Within ML-r²SCAN+rVV10 with HSE06 band edges, rhombohedral InGaZnO<sub>4</sub>(11-20) grown on monoclinic Nb<sub>2</sub>O<sub>5</sub>(100), lattice match 3 is found to have a valence band offset (film relative to the substrate) of 0.60 eV.
B-site Be in Mg<sub>4</sub>BAsSe<sub>4</sub> (R32, rhombohedral) was studied in an ML model of the study of a defect (r²SCAN, against HSE06's band edges) (remark: further charges may be stable), where its defect formation energy E<sub>f</sub> (E<sub>F</sub> at midgap, most favorable chemical potentials) equals 0.62 eV.
The (100) surface of CsSbF6 (Fm-3m) (from the bulk band edges) was studied in ML-DFT-HSE06, where its VBM depth below vacuum equals 11.00 eV.
Within ML-r²SCAN+rVV10, P-6m2 WN(0001) on Cc Cu2SnS3(010) (remark: this method failed a lab check) is found to have a work per unit area to separate the interface into two free surfaces of 3.39 J m⁻².
Within ML-r²SCAN+rVV10, Fe(110) on Nb-terminated NbB<sub>2</sub>(0001) (remark: this method failed a lab check) is found to have a reversible work per unit area to separate the interface into two free surfaces of 5.21 J m⁻².
The (111) surface of SrAsO<sub>3</sub> (Pm-3m, cubic) was studied in ML-DFT-r2SCAN, where its WF equals 4.09 eV.
Within ML-r²SCAN+U+rVV10 and HSE06, CoMoTeO<sub>6</sub> (P2<sub>1</sub>2<sub>1</sub>2, orthorhombic) is found to have a static dielectric constant ε<sub>0</sub> of 14.7.
The (10-11) surface of NiTcO<sub>3</sub> (R-3, rhombohedral) (from the bulk band edges) was studied in ML-DFT-HSE06, where its VBM depth below vacuum equals 6.69 eV.